Compound; Symmetry; System; Theory; Remark; Result
hexagonal intermetallic GdPt2Sn; #194; (11-24) surface; ML-r²SCAN; -; surface energy 1.29 J/m2
orthorhombic Ge1 O4 Ti1; #65; germanium self-interstitial (Ge_i); ML-DD-RSH-CAM; further charges may be stable; transition level above valence band (+1/0) 3.80 eV
SrHfO3/PbHf0.5Sn0.5O3 on Sr0.5Pb0.5SnO3(001); -; -; an ML model of a dielectric-dependent hybrid + SOC; this method failed a lab check; hole barrier from the first layer into the second -1.09 eV
rhombohedral intermetallic Zn2Ga6Al3; #166; -; ML-r²SCAN; -; shear modulus 13.6 GPa
Ac2RuO6; Pm; (100) surface; ML-r²SCAN; -; surface energy 0.63 J/m2
I4/mcm CoSn2(110) on top of Fm-3m Cs2ZrCl6(111); -; -; ML-r²SCAN+rVV10; this method failed a lab check; work of separation 0.23 J/m²
DyInCu4Ni2Pd; Cm; -; ML-r²SCAN; 4f levels left out; estimated band gap 0.00 eV
cubic intermetallic Pd3Cu21Ta2Au10; #221; -; ML-r²SCAN; -; bulk modulus 168 GPa
Zn2SeO; P-4m2; Ce on Zn's site; ML-r²SCAN with HSE06 band edges; further charges may be stable; transition level above valence band (+1/0) 1.69 eV
triclinic S1 Sc1 Se1 Te2 Y1; #2; (01-1) surface, from the bulk band edges; ML-r²SCAN+rVV10; -; ionization potential 5.40 eV
orthorhombic iridium boride IrB4; #58; neutral iridium-site vacancy (VIr), Ir-rich; ML-r²SCAN; -; formation energy 2.33 eV
tetragonal intermetallic TiMg4Ba2; #136; -; ML-r²SCAN; -; estimated band gap 0.00 eV
tetragonal zinc scandium phosphide ZnSc2P2; #139; -; ML-r²SCAN; -; plasma frequency 3.25 eV
orthorhombic As3 Ni4 P4 Sc9; #71; -; ML-PBEsol + SOC; -; resistivity at 300 K 56 μΩ cm
orthorhombic Cl4 Co1 N1 O3 Rb3; #62; -; ML-r²SCAN+U; -; electron effective mass 34 m_e
trigonal ordered Sn0.25Ge0.75O2; #154; (20-21) surface; ML-r²SCAN; -; ionization potential 7.77 eV
YAsSeO2; Pnma; -; ML-HSE06+D3; without LO-TO splitting; highest zone-center phonon 672 cm-1
a-Be0.6P0.4O1.6 gate dielectric on GaN; -; -; ML-r²SCAN with hybrid band edges; "a learned potential made the glass; this method failed a lab check"; electron barrier 4.25 eV
monoclinic calcium uranium oxide Ca2UO5; #14; -; ML-r²SCAN; -; static dielectric constant 14.5
K4BaI6; R-3c; (11-20) surface; ML-r²SCAN+rVV10; -; ionization potential 5.89 eV
In0.75Al0.25As/GaAs0.5625Sb0.4375 (substrate: In0.875Al0.125P(001)); -; -; ML-HSE06 + SOC; this method failed a lab check; hole barrier from the first layer into the second -0.40 eV
Ag2SnTe3; Cmc21; -; ML-r²SCAN+rVV10; -; formation energy -0.11 eV/atom
AlMnSbO6; P-31c; -; ML-r²SCAN+U; without LO-TO splitting; highest zone-center phonon 770 cm-1
glassy Mg18.8Sc17.5Al7.4O56.2; -; -; ML-r²SCAN; a learned potential made the glass; static dielectric constant 13.9